These calculated values have been blurred a little, so none is exact

We ran approximate HSE06 on the vacancy–Nb complex (V<sub>O</sub>–Nb<sub>Hf</sub>) in monoclinic HfO<sub>2</sub> and found that its binding energy E<sub>b</sub> for n-type limit, E<sub>F</sub> = E<sub>c</sub> (energy cost of separating the pair) is 0.54 eV.